The numbers that follow are not calculations or measurements: all are machine-learned estimates of what the specified method would give. Some random noise has been added.

For the Pd(001)-on-Sr-ended orthorhombic perovskite-type SrHfO3(101) interface carrying an amount of Cl equivalent to 1 ML (remark: this method failed a lab check: a work of adhesion's change between two substrates), the ML-predicted r2SCAN+rVV10 relaxed separation energy per unit area is 1.3 J/m2.
With exchange and correlation described by ML-predicted HSE06, the binding energy for the V_Ti defect with an extra S atom between lattice sites as its nearest neighbour in tetragonal SrTiO3 (remark: all defects neutral) is about 6.4 eV.
The work of separation for Cu(111) on B-ended aluminium diboride-type HfB2(0001) with 0.38 ML of H between them (remark: not checked against measurements), according to ML-predicted r2SCAN, is 1.84 J/m².
The entry for the H interstitial immediately neighbouring one C atom in an interstitial position in HfSiO4 (I41/amd) records the ML-predicted HSE06 binding energy (separated minus paired, all defects neutral) as 4.1 eV.
For a system consisting of B-ended TiB2(0001) (aluminium diboride structure) covered first with O at an areal density of 5.4 nm^-2 and then with Os(0001) (remark: not checked against measurements), the ML-predicted r2SCAN relaxed work of separation is 1.09 J/m2.
The interface segregation energy (referenced to the dopant inside the semiconductor, negative if the best interface site attracts it) for S on a host lattice site at the plane of contact between Ti3Rh5 and SiGe(001) (remark: an idealized interface), according to ML-predicted r2SCAN, is -2.0 eV.
Next is a complex of one vacancy and four Bi on adjoining lattice sites in Si (Fd-3m) with the Ni_i defect attached, where ML-predicted HSE06 puts the attachment energy (one extra neutral interstitial joining a neutral cluster, positive if bound) at about 1.10 eV.
Note that the ML-predicted HSE06 neutral binding energy (referenced to the two isolated neutral defects, positive if pairing is favoured) for the Cr-on-Ga substitution as a nearest neighbour of Be at a site normally held by Ga in GaSb (F-43m) is about 0.3 eV.
System: substitutional Ca on the Sn site adjacent to an extra N atom between lattice sites in SnO2 (P42/mnm); functional: ML-predicted HSE06; neutral-state binding energy: about 2.08 eV.
The work of separation after relaxation obtained with ML-predicted r2SCAN for Mg(0001) in contact with TiB(210) (FeB structure) across an interface containing 6.4e14 H atoms per square centimetre (remark: not checked against measurements) is about 1.5 J/m2.
Modelling an extra vanadium atom between lattice sites and Pd at a site normally held by Be on neighbouring sites in wurtzite BeO with ML-predicted HSE06, one finds that the binding energy (energy released when two neutral defects form a neutral pair) is about 3.8 eV.
Our ML-predicted r2SCAN estimate of the minimum segregation energy (interface minus semiconductor interior, at the most favourable site) for the V3Si/Ge(110) heterointerface hosting Te occupying one Ge site (remark: an idealized interface) is -1.9 eV.
For Al occupying one Si site in the interfacial region of La/Si(110) (remark: an idealized interface), we find the ML-predicted r2SCAN minimum segregation energy (interface minus semiconductor interior, at the most favourable site) to be -1.35 eV.
ML-predicted r2SCAN puts the segregation energy (best interface site versus semiconductor bulk, negative values favour pile-up) for the H interstitial at the plane of contact between Y2Au and Si(110) (remark: an idealized interface) at -2.0 eV.
